Surrogate-model predictions

| Compound | Space group | System | Method | Result |
|---|---|---|---|---|
| zinc-blende ZnSe | - | Zr_Zn-V_Zn pair in the 0 charge state | estimated HSE06 | migration barrier 1.67 eV |
| CoSi2 | Fm-3m | fluorine hopping via vacancies, fluorite-type, on Co's site, paired with a vacancy of Co | ML-r2SCAN | migration energy 2.97 eV |
| HfO2 | Pca21 | C migration by the vacancy mechanism, polar orthorhombic, on Hf's site, paired with a vacancy of Hf, charge -4 | ML-predicted r2SCAN | rate-limiting migration barrier 3.23 eV |
| hexagonal La2O3 | - | mobile interstitial Pd carrying total charge +1 | surrogate r2SCAN | migration barrier 0.82 eV |
| Ta | - | Hf_Ta with a neighbouring V_Ta, bcc | ML-r2SCAN | energy barrier for diffusion (excluding formation) 0.97 eV |
| Al2O3 | - | +5 state of Ta on interstitial sites, θ-phase | ML-predicted HSE06 | migration energy 2.5 eV |
| SiC | - | +1 state of the Cl_Si-V_Si pair, 3C | estimated r2SCAN | migration barrier 5.23 eV |
| ZrO2 | - | Co_int carrying total charge 0, monoclinic | ML-estimated r2SCAN | migration barrier 2.04 eV |